Surrogate-model predictions

formula	symmetry	case	functional	result
AlN (aluminum nitride)	-	K(Al)-Li(Al) complex	ML-estimated DFT-HSE06	binding energy (positive if they attract) (K_Al(0) + Li_Al(0) → K_Al–Li_Al(0)) 2.19 eV
4H-SiC	P63mc	S on C's site next to vanadium (V, which isn't a vacancy) on C's site	ML-DFT-HSE06	binding energy (positive if they attract) (Fermi level at the conduction band's bottom) 0.58 eV
cubic diamond (carbon)	-	Ge(C)-N(i) complex	ML-estimated DFT-HSE06	binding energy (positive if they attract) (Ge_C(0) + N_i(0) → Ge_C–N_i(0)) 0.1 eV
theta-alumina	-	B(Al)-H(i) complex	estimated DFT-HSE06	binding energy (positive if they attract) (between neutral defects) 0.62 eV
m-zirconia	-	Mn(Zr)-Zn(Zr) complex	ML-estimated DFT-HSE06	binding energy (positive if they attract) (Fermi level at the host's own trapped hole's level) 0.04 eV
HfZrO4 (HZO)	Pc, monoclinic	La(Zr)-P(Hf) complex, atomically ordered alloy	surrogate DFT-HSE06	binding energy (positive if they attract) (La_Zr(-1) + P_Hf(-3) → La_Zr–P_Hf(-4)) 0.11 eV
c-boron arsenide	-	As(B)-V(B) complex	estimated DFT-HSE06	binding energy (positive if they attract) (As_B(+2) + v_B(-1) → As_B–v_B(+1)) 1.64 eV
β-silicon nitride	-	Ca(Si)-Si(N) complex	ML-predicted DFT-HSE06	binding energy (positive if they attract) (Fermi level at mid-gap) 1.7 eV
2H-tungsten disulfide	-	Ge(W)-Zn(W) complex	ML-estimated DFT-HSE06	binding energy (positive if they attract) (between neutral defects) 0.31 eV
InP (indium phosphide)	-	Y(In)-V(In) complex	ML-DFT-HSE06	binding energy (positive if they attract) (Y_In(0) + v_In(0) → Y_In–v_In(0)) 0.24 eV
HfO2 (hafnium oxide)	Pca2_1, orthorhombic	As(O)-Mg(Hf) complex	ML-predicted DFT-HSE06	binding energy (positive if they attract) (Fermi level at mid-gap) 0 eV
β-gallium oxide	C2/m, monoclinic	F(O)-Ga(i) complex	surrogate DFT-HSE06	binding energy (positive if they attract) (F_O(+1) + Ga_i(+1) + 2 e⁻ → F_O–Ga_i(0)) 0.32 eV
quartz-type germanium dioxide	-	Cl(O)-N(O) complex	ML-DFT-HSE06	binding energy (positive if they attract) (Cl_O(+1) + N_O(0) → Cl_O–N_O(+1)) 0.27 eV